At the ML-r²SCAN+rVV10 with HSE06 band edges level, a film of Sr(111) on Zr-terminated CaZrO3(010) shows a φBn of 0.74 eV.

At the ML-r²SCAN+rVV10 with HSE06 band edges level, a film of AgMg(110) on Pb-terminated PbTiO3(100) shows a φBn of 0.82 eV.

According to ML-r²SCAN+rVV10 with HSE06 band edges, a film of Cu(001) on CaCO3(10−14) has a φBn of 3.50 eV.

At the ML-r²SCAN+rVV10 with HSE06 band edges level, a film of Hf(0001) on SrHfO3(001) shows a φBn of 1.05 eV.

According to ML-r²SCAN+rVV10 with HSE06 band edges, a film of Bi(0001) on Sc2Si2O7(110) has a φBn of 2.08 eV.

According to ML-r²SCAN+rVV10 with HSE06 band edges, Sb(0001) on YF3(010) (β-YF3 structure) has a φBn of 3.97 eV.

According to ML-r²SCAN+rVV10 with HSE06 band edges, a film of Li(110) on MgF2(110) has a φBn of 1.58 eV.

According to ML-r²SCAN+rVV10 with HSE06 band edges, a film of Ta(110) on BeAl2O4(100) has a φBn of 4.34 eV.